Estimates for ideal, clean interfaces

At the surrogate r2SCAN+rVV10 level, R-3 ZnGeO3(0001) on F-43m BeS(110) shows a work per unit area to separate the interface into two free surfaces of 0.48 J/m^2.
According to surrogate r2SCAN+rVV10, Pnma Ca3SiO(100) on P-3m1 CaO2H2(0001) has a work per unit area to separate the interface into two free surfaces of 0.82 J/m^2.
According to surrogate r2SCAN+rVV10, a ScPt(111)/Nb5N6(0001) stack has a work per unit area to separate the interface into two free surfaces of 3.31 J/m^2.
According to surrogate r2SCAN+rVV10, Ni(111)/Co2Si-type Ni2Si(100) (remark: this method has passed no lab check, and failed one on pairs that react) has a reversible work per unit area to separate the interface into two free surfaces of 3.96 J/m^2.
At the surrogate r2SCAN+rVV10 level, a Ti2GaN(0001)/GeSe(100) stack (remark: this method failed a lab check: work of separation) shows a work per unit area to separate the interface into two free surfaces of 2.84 J/m^2.
According to surrogate r2SCAN+rVV10, a Ni2In3(0001)/SrTl(111) stack has a work per unit area to separate the interface into two free surfaces of 1.8 J/m^2.
According to surrogate r2SCAN+rVV10, a PdF4(100)/Nb2O5(100) stack has a work per unit area to separate the interface into two free surfaces of 0.91 J/m^2.
According to surrogate r2SCAN+rVV10, Ir(001)/K2NiF4-type Sr2TiO4(001) (remark: this method failed a lab check: a work of adhesion's change between two substrates) has a reversible work per unit area to separate the interface into two free surfaces of 1.34 J/m^2.